Rough figures, taken from calculations and perturbed at random

With approximate HSE06, we obtain for a single Ge atom replacing Al with Si occupying one Al site as its nearest neighbour in α-Al2O3 a binding energy (positive if they attract) (Ge_Al(-1) + Si_Al(-1) → Ge_Al–Si_Al(-2)) of 0.65 eV.
Calculations on the Si-on-Al substitution and one Y atom in place of a host Al atom on neighbouring sites in wurtzite AlN [P63mc] with approximate HSE06 yield a pair binding energy (Si_Al(+1) + Y_Al(0) + e⁻ → Si_Al–Y_Al(0)) of 0.44 eV.
Calculations on a Be_Ga substitution next to Fe on the Ga site in wurtzite GaN with approximate HSE06 yield a binding energy with the Fermi level at the conduction band's bottom of -0.26 eV.
Calculations on S on O's site next to S on O's site in monoclinic HfO2 with approximate HSE06 (remark: the host may rearrange around S_O–S_O(+8); S_O–S_O(+8) may not be converged; a level of S_O–S_O may be missing) yield an energy released by the reaction S_O(+4) + S_O(+4) → S_O–S_O(+8) of -1.22 eV.
Calculations on Sn on Ga's site next to interstitial H in β-Ga2O3 with approximate HSE06 yield a binding energy (positive if they attract) (Fermi level at mid-gap) of -0.3 eV.
Calculations on Pt on Si's site next to Zn on Si's site in silicon with approximate HSE06 yield a pair binding energy (Pt_Si(0) + Zn_Si(-1) → Pt_Si–Zn_Si(-1)) of 1.1 eV.
With approximate HSE06, we obtain for N in place of one O atom paired with a H_i interstitial in α-quartz SiO2 a neutral complex dissociation energy of 5.45 eV.
Calculations on the V_Zr defect with the O monovacancy as its nearest neighbour in Hf0.5Zr0.5O2 in hafnia's polar orthorhombic form, with Hf and Zr in alternate (001) planes with approximate HSE06 (remark: v_Zr can rearrange into a lower defect) yield a stabilization energy of the pair in v_O(0) + v_Zr(-4) → v_O–v_Zr(-4) of 0.19 eV.